# Machine-learning estimates for possibly hypothetical materials (not first-principles results)

formula	space group	system	theory	remark	result
monoclinic InAl<sub>2</sub>As<sub>3</sub>	Cc	arsenic vacancy (V<sub>As</sub>)	ML-DD-RSH-CAM	further charges may be stable	(0/1+) donor level above the valence band 1.14 eV
interface of GaAs with In<sub>0.0625</sub>Al<sub>0.625</sub>Ga<sub>0.3125</sub>As, pseudomorphic on GaAs(001)	-	-	ML-HSE06 + spin-orbit coupling	this method failed a lab check	conduction-band offset (In<sub>0.0625</sub>Al<sub>0.625</sub>Ga<sub>0.3125</sub>As minus GaAs) 0.28 eV
triclinic Ba<sub>5</sub>BePb<sub>2</sub>Ti<sub>3</sub>SnO<sub>18</sub>	P1	-	ML-DFT (r2SCAN)	-	G 66 GPa
SiO<sub>2</sub>-Al<sub>2</sub>O<sub>3</sub>-TiO<sub>2</sub>-SrO glass (21.1 mol% TiO<sub>2</sub>, 18.7 mol% SrO and 17 mol% Al<sub>2</sub>O<sub>3</sub>, balance SiO<sub>2</sub>)	-	-	ML-r²SCAN+rVV10	a learned potential made the glass	elastic modulus 79 GPa
cubic Sr<sub>2</sub>InVO<sub>6</sub>	Fm-3m	-	ML-DFT (r2SCAN)	-	G 83 GPa
rhombohedral LaRh<sub>12</sub>B<sub>6</sub>	R-3m	-	ML-DFT (r2SCAN)	-	plasma frequency 3.23 eV
tetragonal CsNaTe	P4/nmm	cesium self-interstitial (Cs<sub>i</sub>)	ML-r²SCAN+rVV10 with HSE06 band edges	further charges may be stable	(0/1+) donor level above the valence band 2.84 eV
Al3GaP4	P-43m	Be on Al's site	an ML model of the study of a defect (r²SCAN, against HSE06's band edges)	further charges may be stable	mid-gap defect formation energy in the most favourable chemical-potential limit 0.37 eV
triclinic AgAu<sub>7</sub>(SeO<sub>3</sub>)<sub>8</sub>	P-1	gold vacancy (V<sub>Au</sub>)	ML-hybrid DFT (HSE06)	further charges may be stable	(1−/0) acceptor level above the valence band 0.66 eV
As<sub>58</sub>S<sub>26</sub>Ge<sub>16</sub> glass	-	-	ML-r²SCAN+rVV10	a learned potential made the glass	elastic modulus 28.0 GPa
hexagonal Co<sub>3</sub>SnSi	P-6m2	(11-24) face	ML-DFT (r2SCAN)	-	surface energy per unit area 1.60 J m⁻²
tetragonal MgAl<sub>2</sub>HfN<sub>4</sub>	I-4	(100) face	ML-DFT (r2SCAN)	-	surface energy per unit area 2.51 J m⁻²
tetragonal ordered Zn<sub>0.75</sub>Mg<sub>0.25</sub>S	I-42m	-	ML-r²SCANh	-	static relative permittivity 7.7
TiVS<sub>4</sub> bilayer	-	-	ML-r²SCAN+rVV10	this method failed a lab check	work of separation 0.345 J m⁻²
MgFeTi(PO4)3	R3c	at 300 K	ML-r²SCAN+U	-	lattice thermal conductivity κ<sub>pure</sub> of isotopically pure material 2.89 W m⁻¹ K⁻¹
monoclinic Be<sub>2</sub>YNbO<sub>6</sub>	P2<sub>1</sub>/c	-	ML-DFT (r2SCAN)	-	hole mass 3.11 mₑ